# Neural-network predictions for materials that may not exist

ML-r²SCAN gives a (110)-oriented surface of tetragonal MnAlN$_{2}$ (space group I$\bar{4}$2d, No. 122) a work function of 4.48 eV. ML-r²SCAN gives SiAg2Al (space group P4/mmm) a plasma frequency of 7.36 eV. ML-r2SCAN+rVV10 predicts that a (0001)-oriented surface of hexagonal Cs$_{2}$La$_{2}$S$_{3}$ (space group P$\bar{6}$m2, No. 187) has a surface energy of 0.20 J/m2. ML-r2SCAN+U gives monoclinic Ac$_{5}$Mo$_{2}$O$_{12}$ (space group C2/m, No. 12) (at 300 K) an isotopically pure lattice thermal conductivity of 5.2 W/(m K). an ML model of an optimally tuned hybrid with spin-orbit coupling gives LuMg3Sb3 (space group P63/mmc) an estimated band gap of 0.78 eV. ML-r2SCAN+rVV10 predicts that glassy As$_{35}$Ge$_{43}$Se$_{22}$ (remark: a learned potential made the glass) has a density of 4.92 g/cm³. ML-r²SCAN predicts that trigonal AlSiO$_{3}$ (space group P$\bar{3}$1m, No. 162) has a static dielectric constant of 6.9. ML-r²SCAN gives tetragonal Co$_{4}$GeRuC$_{2}$ (space group P4/m, No. 83) a mean linear thermal expansion at 300 K of 9.9 ppm/K. an ML model of a dielectric-dependent hybrid + SOC gives β-Al0.75In0.5Ga0.75O3/β-Al1.25Ga0.75O3 on β-AlGaO3(001) (remark: this method failed a lab check) a hole barrier from the first layer into the second of 0.45 eV. ML-r²SCAN gives tetragonal Dy$_{2}$OsO$_{5}$ (space group I4/m, No. 87) a hole mass of 3.6 m_e. ML-r²SCAN predicts that a (31$\bar{1}$)-oriented surface of monoclinic Sc$_{2}$Mo$_{2}$Tc$_{3}$ (space group C2/m, No. 12) has an adsorption energy of H by r2SCAN of -1.13 eV. ML-r2SCAN+rVV10 with HSE06 band edges gives R$\bar{3}$m KNdS$_{2}$(10$\bar{1}$4) deposited on Pnma PbCl$_{2}$(101), lattice match 3 (remark: 4f levels left out) a valence offset (film less substrate) of 1.49 eV. ML-r²SCAN predicts that the (001) surface of Zr5NiSb9 (space group P4/n) has a surface energy of 0.79 J/m2. ML-r2SCAN with HSE06 band edges predicts that In$_{Cd}$ in tetragonal Cd$_{2}$SnSiP$_{4}$ (space group I$\bar{4}$, No. 82) (in the growth that favours it most) (remark: further charges may be stable) has a formation energy with Fermi level in mid gap of 0.11 eV. ML-HSE06 + SOC predicts that GaAs0.875P0.125/ZnSe on In0.25Al0.75As(001) (remark: this method failed a lab check) has a hole barrier from the first layer into the second of 0.87 eV. an ML model of a dielectric-dependent hybrid + SOC gives the β-Al$_{1.5}$In$_{0.25}$Ga$_{0.25}$O$_{3}$/β-AlGaO$_{3}$ heterojunction, coherently strained to (001)-oriented β-Al$_{1.25}$Ga$_{0.75}$O$_{3}$ (remark: this method failed a lab check) an electron barrier from the first layer into the second of 0.12 eV. ML-r²SCAN predicts that the (010) surface of GaEu3O6 (space group P21/c) has a surface energy of 1.16 J/m2. ML-r2SCAN+rVV10 gives Fm$\bar{3}$m Al(110) grown on C2/c Nb$_{2}$O$_{5}$(111) (remark: this method failed a lab check) a work of separation of 1.37 J/m². ML-r²SCAN gives tetragonal Tl$_{2}$GaBTe$_{4}$ (space group I$\bar{4}$, No. 82) a static dielectric constant of 25.7. ML-r²SCAN predicts that orthorhombic Mg$_{4}$AlAg$_{7}$Sn$_{2}$ (space group Cmm2, No. 35) has a phonon-limited resistivity at 300 K of 12.5 μΩ cm. ML-r2SCAN+rVV10 predicts that monoclinic C$_{6}$H$_{4}$BrCu$_{2}$P$_{5}$ (space group Cc, No. 9) has a mean electron effective mass of 2.39 m_e. ML-r²SCAN gives a (110)-oriented surface of L12 VPd$_{3}$ an adsorption energy of S by r2SCAN of -2.35 eV. ML-r²SCAN gives tetragonal La$_{17}$Y$_{10}$Au$_{2}$Se$_{32}$ (space group I$\bar{4}$, No. 82) a bulk modulus of 66 GPa. ML-r²SCAN gives the (11-1) surface of Rb3VO4 (space group C2/c) a surface energy of 0.28 J/m2. ML-r2SCAN+rVV10 with HSE06 band edges predicts that Mg on Y's site in BaYAgSe3 (space group Cmcm) (remark: further charges may be stable) has a transition level above valence band (0/-1) of 0.08 eV. ML-r2SCAN with hybrid band edges gives the a-Mg$_{0.7}$Sc$_{0.3}$O$_{1.15}$/4H-SiC insulator-semiconductor interface (remark: a learned potential made the glass; this method failed a lab check) an electron barrier of 0.24 eV. ML-r2SCAN+rVV10 gives rhombohedral Ta$_{3}$Hg$_{3}$Sb$_{10}$S$_{22}$ (space group R$\bar{3}$m, No. 166) a plasma frequency of 1.27 eV. ML-r²SCAN gives Cu2PtS4 (space group Imma) a bulk modulus of 99 GPa. ML-r²SCAN predicts that a (11$\bar{2}$0)-oriented surface of rhombohedral CuLuS$_{2}$ (space group R3m, No. 160) has a surface energy of 0.75 J/m2. an ML model of a dielectric-dependent hybrid + SOC gives the β-Al$_{0.5}$In$_{0.25}$Ga$_{1.25}$O$_{3}$/β-In$_{0.25}$Al$_{0.75}$GaO$_{3}$ heterojunction, coherently strained to (010)-oriented β-Al$_{0.5}$Ga$_{1.5}$O$_{3}$ (remark: this method failed a lab check) an electron barrier from the first layer into the second of 0.30 eV. ML-r2SCAN+rVV10 predicts that a (201)-oriented surface of cubic RbCuTeS$_{3}$ (space group P2$_{1}$3, No. 198) has a surface energy of 0.30 J/m2. ML-RPBE predicts that a (110)-oriented surface of cubic PdBiS (space group P2$_{1}$3, No. 198) has an adsorption energy of CO by RPBE of -0.84 eV.